Rough figures, taken from calculations and perturbed at random.

For a La–La defect pair (La_Hf–La_Hf) in ordered Hf0.5Zr0.5O2 (Pc, ordered alloy) (remark: the host may rearrange around La_Hf–La_Hf(0); La_Hf–La_Hf(-2) can rearrange into a lower defect; La_Hf–La_Hf can rearrange into a lower defect), the approximate HSE (0/-2) defect level above the top of the valence band is about 1.15 eV.
For a Mg–Ga defect pair (Mg_Ti–Ga_Ti) in rutile O2Ti (P42/mnm) (remark: sensitive to the host's soft mode; Ga_Ti–Mg_Ti(0) may not be converged), the (0/-3) defect level above the top of the valence band expected from approximate HSE is 0.31 eV.
Q: What is the approximate PBE0 (-1/-4) defect level above the top of the valence band for a vacancy–Mg defect pair (V_Sc–Mg_Sc) in C-type O3Sc2 (remark: Mg_Sc–v_Sc(-4) may not be converged)? A: about 2.28 eV.
Using approximate r²SCAN, we find that the (0/-1) defect level above the top of the valence band for a N–Mg defect pair (N_O–Mg_Hf) in ordered Hf0.5Zr0.5O2 (Pc, ordered alloy) (remark: the host may rearrange around Mg_Hf–N_O(0)) is 1.6 eV.
[approximate PBE0] The (+1/0) defect level above the top of the valence band for a substitutional Mo impurity at the Ga site in monoclinic Ga2O3 is 3.53 eV.
Note that the approximate r²SCAN (+2/0) defect level above the top of the valence band for a H–Ta defect pair (H_i–Ta_Zr) in monoclinic O2Zr (P21/c) is 3.06 eV.
If approximate r²SCAN is used for a substitutional N impurity at the O site in low quartz (O2Si), the resulting (0/-1) defect level above the top of the valence band is 2.64 eV.
Approximate HSE (+4/+2) defect level above the top of the valence band for a S–In defect pair (S_O–In_Ga) in monoclinic Ga2O3 (remark: In_Ga–S_O(+4) may not be converged): 0.70 eV.
Approximate HSE (-1/-2) defect level above the top of the valence band for Ga on Hf's site next to Ti on Hf's site in HfZrO4 (Pc, an ordered alloy): about 4.2 eV.
